amorphous Al0.8Sc0.2O1.5 on Ga2AsSb
functional: ML-r2SCAN with hybrid band edges
remark: a learned potential made the glass; this method failed a lab check
conduction-edge offset (barrier for electrons): 2.74 eV

Ge₇Sn–a-Al₀.₆Ge₀.₄O₁.₇ interface
functional: ML-r2SCAN with hybrid band edges
remark: a learned potential made the glass; this method failed a lab check
conduction-edge offset (barrier for electrons): 2.31 eV

1L MoS₂–a-Sr₀.₈Ga₀.₂O₁.₁ interface
functional: ML-r2SCAN with hybrid band edges
remark: a learned potential made the glass; this method failed a lab check
conduction-edge offset (barrier for electrons): 3.02 eV

GaAs–a-Be₀.₇Ga₀.₃O₁.₅₉N₀.₁₈ interface
functional: ML-r2SCAN with hybrid band edges
remark: a learned potential made the glass; this method failed a lab check
conduction-edge offset (barrier for electrons): 1.71 eV

SiGe–a-In₀.₈B₀.₂O₁.₅ interface
functional: ML-r2SCAN with hybrid band edges
remark: a learned potential made the glass; this method failed a lab check
conduction-edge offset (barrier for electrons): -0.88 eV

amorphous Sm0.9Al0.1O1.09N0.27 on 4H-SiC
functional: ML-r2SCAN with hybrid band edges
remark: a learned potential made the glass; this method failed a lab check; 4f levels left out
conduction-edge offset (barrier for electrons): -0.16 eV

Ge–a-P₀.₆Sc₀.₄O₂.₁ interface
functional: ML-r2SCAN with hybrid band edges, after melting in r2SCAN
remark: this method failed a lab check
conduction-edge offset (barrier for electrons): 4.03 eV

1L MoS₂–a-BeHfO₃ interface
functional: ML-r2SCAN with hybrid band edges
remark: a learned potential made the glass; this method failed a lab check
conduction-edge offset (barrier for electrons): 2.83 eV